A fitted model's guesses for known or invented materials.

Calculations on BiNi2Y5 in I4/mcm with ML-r²SCAN yield an elastic constant (C66) of 20.6 GPa.
Calculations on Y5FeGe4 in P4/mmm with ML-r²SCAN yield an elastic constant (C66) of 57.6 GPa.
Calculations on Pd2Sn2HfLa4N3 in P2_1/m with ML-r²SCAN yield an elastic constant (C66) of 44.8 GPa.
With ML-r2SCAN+rVV10, we obtain for IrSF in P-4b2 an elastic constant (C66) of 86.9 GPa.
With ML-r2SCAN+rVV10, we obtain for NbTiS4 in P2/m an elastic constant (C66) of 53.0 GPa.
Calculations on Cu3MgBa2As4 in P-4m2 with ML-r²SCAN yield an elastic constant (C66) of 37.4 GPa.
Calculations on Mg5ZrAu4 in P4/mmm with ML-r²SCAN yield an elastic constant (C66) of 55.0 GPa.
With ML-r²SCAN, we obtain for SnNi2F8 in C2/m an elastic constant (C66) of 20.8 GPa.
With ML-r²SCAN, we obtain for Zn6Cu5 in C222_1 an elastic constant (C66) of 53.4 GPa.
Calculations on TaY3As4 in Imm2 with ML-r²SCAN yield an elastic constant (C66) of 63.4 GPa.
With ML-r²SCAN, we obtain for Ag3ScMgBaF10 in P4/mmm an elastic constant (C66) of 26.1 GPa.
Calculations on Zr3PdCa3 in C2/m with ML-r²SCAN yield an elastic constant (C66) of 22.3 GPa.